ML estimates for known or invented materials.

With ML-r²SCAN, we obtain for Pd4Pt5Ge4 (I4/m, no. 87) an E_form of -0.4 eV/atom.